Estimates for ideal, clean interfaces

rock salt-type NbN (110)–Y (0001) interface / ML-r2SCAN+rVV10 (remark: this method has passed no lab check, and failed one on pairs that react) / W_sep: 3.86 J m⁻²
Al (111) on V3Sb (110) / ML-r2SCAN+rVV10 / W_sep: 4.71 J m⁻²
R-3m Sb(0001) on P6/mmm SrPd5(10-10) / ML-r2SCAN+rVV10 / W_sep: 2.35 J m⁻²
R-3m Ti8C5(0001) on I41/amd Sn(101) / ML-r2SCAN+rVV10 / W_sep: 3.23 J m⁻²
thortveitite-type Sc2Si2O7 (110)–K (110) interface / ML-r2SCAN+rVV10 (remark: this method failed a lab check: a work of adhesion's change between two substrates) / W_sep: 0.51 J m⁻²
LiZn (100) on V2AlC (10-10) / ML-r2SCAN+rVV10 / W_sep: 1.9 J m⁻²
Ti(0001) on Pd-ended PdCoO2(0001) (delafossite structure) / ML-r2SCAN+rVV10 (remark: this method has passed no lab check, and failed one on pairs that react) / W_sep: 6.63 J m⁻²
TaB2 (10-11) on RbLuSe2 (10-14) / ML-r2SCAN+rVV10 (remark: this method failed a lab check: work of separation) / W_sep: 0.84 J m⁻²
P21/m Ir4Si5(001) on Fm-3m PtIn2(111) / ML-r2SCAN+rVV10 / W_sep: 2.01 J m⁻²
Im-3m Cr(100) on P-3m1 SrZn2P2(0001) / ML-r2SCAN+rVV10 (remark: this method failed a lab check: work of separation) / W_sep: 2.1 J m⁻²
Nb3Pt (100) on LiC (011) / ML-r2SCAN+rVV10 (remark: this method failed a lab check: work of separation) / W_sep: 1.73 J m⁻²
zircon-type YPO4 (100)–Nb (110) interface / ML-r2SCAN+rVV10 (remark: this method failed a lab check: a work of adhesion's change between two substrates) / W_sep: 1.2 J m⁻²
AuBr (001) on MgSe2 (100) / ML-r2SCAN+rVV10 / W_sep: 0.2 J m⁻²
Li (110) on BaAgSb (10-10) / ML-r2SCAN+rVV10 (remark: this method failed a lab check: work of separation) / W_sep: 0.8 J m⁻²
PdGa (110) on Mo5Si3 (110) / ML-r2SCAN+rVV10 / W_sep: 3.61 J m⁻²
BaH2 (100) on PaOBr3 (10-1) / ML-r2SCAN+rVV10 / W_sep: 0.66 J m⁻²